Crystal & Symmetry & Theory & Remark & Result \\
\hline
Li2 O9 Ti4 & C2/m, no. 12 & ML-DFT-r2SCAN & - & electron band mass 3.9 m₀ \\
VPd2 on AlGaSb2(110) & - & ML-r2SCAN with HSE06 band edges & this method failed a lab check & n-type barrier height 0.48 eV \\